Machine-learning estimates, not calculations

{"formula": "W5Si3 (101) [I4/mcm]/Nb6C5 (11-1) [C2/m] interface", "xc": "ML-estimated r²SCAN+rVV10", "ideal work of separation [J/m2]": 4.96}
{"formula": "Ca (111) [Fm-3m]/WN (10-10) [P-6m2] interface", "xc": "ML-estimated r²SCAN+rVV10", "ideal work of separation [J/m2]": 2.37}
{"formula": "ZrB2 (10-11) [P6/mmm]/BeO (11-20) [P63mc] interface", "xc": "ML-estimated r²SCAN+rVV10", "remark": "this method failed a lab check: work of separation", "ideal work of separation [J/m2]": 0.69}
{"formula": "Ni (100) [Fm-3m]/CdZnTe2 (112) [P-4m2] [zincblende (110)] interface", "xc": "ML-estimated r²SCAN+rVV10", "remark": "this method failed a lab check: work of separation", "ideal work of separation [J/m2]": 1.79}
{"formula": "TiAl (001) [P4/mmm]/ZrPtGe (100) [Pnma] interface", "xc": "ML-estimated r²SCAN+rVV10", "ideal work of separation [J/m2]": 4.39}
{"formula": "YSi2 (11-20) [P6/mmm]/PtSb (10-11) [P63/mmc] interface", "xc": "ML-estimated r²SCAN+rVV10", "ideal work of separation [J/m2]": 2.34}
{"formula": "NbC (100) [Fm-3m]/Nb3B4 (101) [Immm] interface", "xc": "ML-estimated r²SCAN+rVV10", "ideal work of separation [J/m2]": 3.24}
{"formula": "Im-3m K(100) on I4/mmm TiAl3(101)", "xc": "ML-estimated r²SCAN+rVV10", "ideal work of separation [J/m2]": 1.02}